Estimates from a network trained on simulations for possibly hypothetical materials (not simulated directly)

[ML-HSE06 with spin–orbit coupling] In0.125Al0.875As/Al0.75Ga0.25As0.375Sb0.625 heterostructure, pseudomorphic on ZnTe(001) (remark: this method failed a lab check): valence band offset Ev(first layer) − Ev(second layer) = -0.41 eV
[ML-r2SCAN] Zr2Si on GaAs(110): interfacial energy σ = 0.39 J m⁻²
[ML-HSE06] BaCuFeO3 (#139), (001)-oriented surface, from the bulk band edges: IP = 3.98 eV
[ML-HSE06 with spin–orbit coupling] In0.375Ga0.625As/Zn0.5Mg0.5S0.875Se0.125 heterostructure, pseudomorphic on GaAs(001) (remark: this method failed a lab check): conduction band offset Ec(second layer) − Ec(first layer) = 0.72 eV